Output of a DFT surrogate for materials that may not exist

compound & space group & theory & resistivity times mean free path along best axis [×10⁻¹⁶ Ω m²] \\
\hline
Sc2MnSi2 & C2/m & ML-DFT-r2SCAN & 61.8 \\
Pt5 Si1 Sr1 & No. 123 & ML-DFT-r2SCAN & 13.3 \\
B8 Ru3 V3 & No. 25 & ML-DFT-r2SCAN & 10.1 \\
Ag1 Ga1 Ge2 La1 & No. 119 & ML-DFT-r2SCAN & 13.4 \\
Sc1 Zn5 & No. 12 & ML-DFT-r2SCAN & 10.8 \\
In2 Ni3 Pt1 & No. 65 & ML-DFT-r2SCAN & 11.1 \\
DyTeSb & P63mc & ML-DFT-r2SCAN & 171 \\
Sr2Ag4In5 & R3m & ML-DFT-r2SCAN & 19.0 \\
As1 Au2 Ce1 Mg1 & No. 194 & ML-DFT-r2SCAN & 42.1 \\
Ag3 In5 & No. 140 & ML-DFT-r2SCAN & 13.1 \\
Cr1 Pt3 Sn4 Sr2 & No. 115 & ML-DFT-r2SCAN & 15.0 \\
Co2 Eu1 O8 Sb2 & No. 148 & ML-r2SCAN+U & 181 \\
Al9 Ca2 Hf3 Ti6 Tl2 & No. 1 & ML-DFT-r2SCAN & 23.8 \\
MnNb5C6 & C2/m & ML-DFT-r2SCAN & 13.0 \\
Au1 Ba1 Zn1 & No. 194 & ML-DFT-r2SCAN & 12.6 \\
Ga5 Pd1 Se4 & No. 139 & ML-r2SCAN+rVV10 & 17.0 \\
Ga1 Sn4 Sr1 & No. 63 & ML-DFT-r2SCAN & 14.4 \\
Mg2 Pt9 Sc1 & No. 123 & ML-DFT-r2SCAN & 8.2 \\
Sc4Au2O & I4/mmm & ML-DFT-r2SCAN & 15.7 \\
Ge2 Nb5 O12 & No. 12 & ML-DFT-r2SCAN & 44.0 \\
Ga2 In9 S1 & No. 123 & ML-DFT-r2SCAN & 12.0 \\
ScZnFe4Ge12Rh4 & C2/m & ML-DFT-r2SCAN & 36.7 \\
Y3IrPd & P-1 & ML-DFT-r2SCAN & 19.5 \\
Li24 N32 Ta7 Zn1 & No. 119 & ML-DFT-r2SCAN & 37.1 \\
Ni3 Pd1 Si5 W1 & No. 107 & ML-DFT-r2SCAN & 18.2 \\
Zr3AlO & Cmcm & ML-DFT-r2SCAN & 8.9 \\
CaAg4In8 & I4/mmm & ML-DFT-r2SCAN & 15.8 \\
CaZrCo2Zn & I-4m2 & ML-DFT-r2SCAN & 21.5 \\
Ga4 Mg3 Si1 Sr2 & No. 115 & ML-DFT-r2SCAN & 15.3 \\
Ag1 Al7 Ca2 & No. 99 & ML-DFT-r2SCAN & 18.5 \\
Au1 La1 Nb1 Sn2 & No. 119 & ML-DFT-r2SCAN & 23.2 \\
C2 Co1 Mg3 Th1 & No. 123 & ML-DFT-r2SCAN & 26.9 \\